Neural-network predictions for real and hypothetical materials (not simulated directly):

- (001) K$_{4}$Ru$_{2}$SCl$_{10}$ surface (space group I4/mmm), from the bulk band edges: ML-hybrid DFT (HSE06) VBM depth below vacuum 5.77 eV
- Sn$_{0.125}$Ge$_{0.875}$/GaAs heterojunction grown on Si$_{0.59}$Ge$_{0.41}$(001): ML-HSE06 with spin–orbit coupling (remark: this method failed a lab check) band offset CBM(GaAs) − CBM(Ge$_{0.875}$Sn$_{0.125}$) 0.11 eV
- La$_{4}$Sc$_{2}$Fe$_{3}$Cu$_{6}$Ni$_{3}$ (space group Fmmm): ML-DFT (r2SCAN) room-temperature resistivity 92 micro-ohm cm
- C$_{15}$H$_{21}$N$_{2}$S (space group P-1): ML-r2SCAN+rVV10 effective hole mass 8.8 m_0
- K$_{3}$InP$_{2}$ (space group I4/mcm): ML-DFT (r2SCAN) average linear thermal expansivity at room temperature 27.5 ×10⁻⁶ K⁻¹
- Zn16Ga3Cu10Au4 (space group I41/acd): ML-DFT (r2SCAN) plasma energy 4.98 eV
- amorphous Zr41Mo39Nb11Bi9 oxide: ML-r2SCAN+rVV10 (remark: a learned potential made the glass) energy of formation from the elements -2.82 eV per atom
- Ta(111)/1L-arsenene: ML-r2SCAN+rVV10 with HSE06 band edges (remark: this method failed a lab check) n-type barrier height 1.31 eV
- Cr2Ni4GeO9 (space group C2/m): ML-DFT (r2SCAN) (remark: without LO-TO splitting) ω$_{max}$(Γ) 688 1/cm
- (3-2-12) Rh$_{2}$Ge$_{3}$Ca$_{3}$ surface (space group R-3): ML-DFT (r2SCAN) DFT-r2SCAN adsorption energy of atomic nitrogen -0.35 eV
- RbMgInMo3O12 (space group P-1): ML-DFT (r2SCAN) conduction-band effective mass 9.1 m_0
- (210) CoRhIrPt surface (space group P4mm): ML-RPBE RPBE-calculated hydrogen adsorption energy ΔE_H* -0.42 eV
- C$_{3}$H$_{7}$NO$_{5}$ (space group P2$_{1}$/c): ML-r2SCAN+rVV10 effective hole mass 9.1 m_0
- ScY$_{2}$P$_{3}$ (space group P-3m1): ML-r2SCAN+rVV10 E$_{f}$ -1.81 eV per atom
- (11-20) Al$_{3}$MoO$_{6}$ surface (space group R3), from the bulk band edges: ML-hybrid DFT (HSE06) VBM depth below vacuum 6.53 eV
- amorphous Sn72In17Si6Hf5 oxide: ML-r2SCAN+rVV10 (remark: a learned potential made the glass) mass per unit volume 6.54 g cm⁻³
- (11-20) Y$_{2}$Fe$_{3}$Te$_{4}$Pd$_{3}$ surface (space group R3m): ML-RPBE RPBE-calculated oxygen adsorption energy ΔE_O* -0.72 eV
- La$_{2}$RuRh$_{3}$Si$_{4}$ (space group P-4m2): ML-DFT (r2SCAN) bulk modulus K 142 GPa
- RhOs$_{3}$Te$_{8}$ (space group R-3): ML-DFT (r2SCAN) shear modulus of elasticity 86 GPa
- Na$_{2}$Y$_{2}$Pa$_{2}$SeO$_{8}$ (space group P-1): ML-DFT (r2SCAN) bulk modulus K 83 GPa
- ZrCd in contact with a-HfO$_{2}$: ML-DFT (r2SCAN) (remark: a learned potential made the glass) unrelaxed W$_{ad}$ 1.83 J/m2
- Ge/GaSb$_{0.25}$P$_{0.75}$ heterojunction grown on GaAs(001): ML-HSE06 with spin–orbit coupling (remark: this method failed a lab check) band offset CBM(GaP$_{0.75}$Sb$_{0.25}$) − CBM(Ge) 0.21 eV
- rhombohedral KHoS$_{2}$(10-14)/rhombohedral AlF$_{3}$(10-14) heterojunction: ML-r2SCAN+rVV10 with HSE06 band edges (remark: 4f levels left out) band offset VBM(KHoS$_{2}$) − VBM(AlF$_{3}$) 5.92 eV
- Ni$_{16}$S$_{7}$ (space group I-43m): ML-DFT (r2SCAN) (remark: without LO-TO splitting) ω$_{max}$(Γ) 429 1/cm